Estimated by a model fitted to DFT

We ran surrogate HSE06 on a complex of As substituting for Hf and substitutional Sc on the Hf sublattice in monoclinic HfO2 (remark: shallow levels aren't counted) and found that its 0/-2 thermodynamic level below the CBM is 2.22 eV.